Surrogate-model predictions

tetragonal Nb3Si2(110) on a cubic Co2MnSi(110) substrate; surrogate r2SCAN+rVV10; work of separation 4.1 J/m²
β′-NbRu(101) on a rock-salt InTe(110) substrate; surrogate r2SCAN+rVV10; work of separation 2.4 J/m²